Estimates, from a fitted model

# ML-estimated fundamental gap [eV]; ML-estimated thermal conductivity [W/(cm K)]; ML-estimated bulk modulus [GPa]; ML-estimated energy of formation [eV/at.]; ML-estimated Debye temperature [kelvin]
AgYS₂ | 2.6, 0.012, 61, -1.6, 240
As₄Se₁₀ | 1.8, 0.013, 13.6, -0.08, 160
NiCl2O8 | 4.7, 0.030, 31.5, -0.33, 340
Sr₄Te₇ | 1.2, 0.013, 34.6, -1.4, 190
K₀.₁Co₀.₉O | 1.9, 0.050, 145, -1.3, 450
CuAl0.51In0.49Te2 | 1.5, 0.030, 47.9, -0.40, 210
Ce₅Se₂Br₃O₁₀ | 2.8, 0.018, 68, -2.9, 290
RbHgBiSe₃ [P2₁/c, No. 14] | 1.4, 0.0036, 21.4, -0.60, 130
dipotassium diselenide (KSe) | 1.7, 0.011, 18.3, -1.1, 190
Bi(InSe₂)₃ | 1.2, 0.0065, 32.2, -0.50, 180
Zn₂MoO₅ | 3.3, 0.025, 68, -1.9, 360
CaCo₀.₉Mn₀.₁O₂ | 2.5, 0.034, 112, -2.3, 430
Sm2Ge2O7 | 5.0, 0.026, 139, -2.9, 440
CsSiAsS₄ | 2.8, 0.009, 14.5, -0.9, 180
CdHg₁.₉₈Ca₀.₀₂SeO₆ | 2.9, 0.015, 62, -0.9, 200
Sr₂.₉₄Ca₀.₀₆LaNb₃O₁₂ | 4.2, 0.012, 116, -3.3, 430
Rh₂W₃O₁₂ | 2.0, 0.058, 66, -1.8, 310
Sn0.01Ge0.99S | 1.6, 0.018, 36.7, -0.36, 270
Cl₆NaRb₂Sc | 5.4, 0.011, 21.5, -2.4, 230
Ba₀.₂₆Sr₀.₇₄As₂F₁₂ | 7.7, 0.012, 18.4, -2.7, 220
ZnTl2GeSe4 | 1.5, 0.0053, 27.9, -0.49, 160
Ag₂GeSe₀.₄₅S₂.₅₅ | 1.8, 0.0019, 50, -0.30, 200
K₀.₉₅Na₀.₀₅F [Fm3̄m, No. 225] | 10.4, 0.041, 31.8, -2.9, 330
BaSbS₃ | 2.2, 0.0078, 27.7, -1.2, 210